Surrogate-model predictions

CoAl(110) on BaF2(111) (fluorite structure) / estimated r²SCAN+rVV10 (remark: this method failed a lab check: a work of adhesion's change between two substrates) / work of separation 0.56 J/m²
Fm-3m Co2FeAl(111)/I4/mmm K2MgH4(001) stack / estimated r²SCAN+rVV10 (remark: this method failed a lab check: work of separation) / work of separation 0.55 J/m²